Estimates, from a fitted model

# ML-estimated volume per atom [Å³]; ML-estimated total thermal conductivity [W/(m K)]; ML-estimated formation enthalpy [eV/atom]; ML-estimated melting point [K]
Rb3SmGe3H2O10: 15.88 1.2 -2.16 1172
WI$_2$C$_4$Br$_2$O$_4$: 23.0 2.0 -0.62 595
Hf$_3$Ni$_4$Si$_4$: 13.96 8 -0.84 2106
Fe$_{0.15}$Cr$_{2.85}$Ge: 12.47 6.0 -0.13 1645
HoCuO2: 15.21 6.0 -2.66 2116
K$_3$LaFe$_4$O$_{12}$ (space group Im$\bar{3}$): 12.03 3.6 -1.89 1380
K$_2$TeC$_2$: 26.9 2.4 -0.29 920
B$_{11}$SeF$_{11}$ (space group P2$_1$): 13.39 2.8 -1.86 408